# Machine-learning estimates for known or invented materials (not calculations)

an ML model of a learned potential run on melt-quenched amorphous Ge0.6La0.4O0.996N0.536 finished: density = 5.2 g/cm³
an ML model of a learned potential run on melt-quenched amorphous (MgO)0.645(La2O3)0.29(TiO2)0.065 finished: density = 4.9 g/cm³
an ML model of a learned potential run on melt-quenched amorphous (MgO)0.56(TeO2)0.44 finished: density = 4.2 g/cm³
an ML model of a learned potential run on melt-quenched amorphous Ge3As9Se70S18 (at.%) finished: density = 3.7 g/cm³